Estimated by a model fitted to DFT

AlN (P63mc), B in interstitial configuration, q = +1, wurtzite / ML-HSE06 / migration barrier 1.24 eV
2H-MoS2 (P63/mmc), Cl on S's site next to Mg on Mo's site / estimated HSE06 (remark: shallow levels aren't counted) / -1/-2 level below the conduction band minimum 0.54 eV
β-Ga2O3 (C2/m), Sr on Ga's site next to interstitial Cu / ML-estimated HSE06 (remark: shallow levels aren't counted) / E(+2/+1) − E_VBM 0.34 eV
2H-WSe2 (P63/mmc), O-on-Se substitution paired with one Mn atom in an interstitial position at nearest-neighbour distance / estimated HSE06 / defect-pair binding energy for O_Se(0) + Mn_i(+3) → O_Se–Mn_i(+3) 0.01 eV
θ-Al2O3 (C2/m), first-neighbour pair formed by Na substituting for Al and Ni at an interstitial site / ML-estimated HSE06 / binding energy when E_F lies at the conduction band's bottom 0.57 eV
rutile TiO2 (P42/mnm), As_O-Ta_Ti complex / ML-predicted HSE06 (remark: shallow levels aren't counted) / thermodynamic +2/0 level above the valence band 1.91 eV
o-HfO2 (Pca21), sulfur on the oxygen site next to a hydrogen atom at an interstitial site / ML-HSE06 / binding energy when E_F lies at the host's own trapped hole's level -1.07 eV
cubic In2O3, Ga_In-Cr_i pair / ML-HSE06 / energy gain upon Ga_In(0) + Cr_i(+2) → Ga_In–Cr_i(+2) 0.52 eV